Machine-learning estimates, not calculations

With ML-predicted hybrid DFT (HSE06), we obtain for a vanadium interstitial defect next to a copper interstitial defect in monoclinic hafnium oxide (remark: shallow levels aren't counted) a (−/2−) double acceptor level above the valence band of 5.13 eV.
Calculations on the nearest-neighbour pair of Te on the C sublattice and F at a site normally held by C in 4H-SiC with estimated HSE06 yield a fixed-charge binding energy (q = +3) of 0.58 eV.